Within ML-r²SCAN+U, MoAl2O7 [I4/m] is found to have a formation energy of -2.27 eV per atom.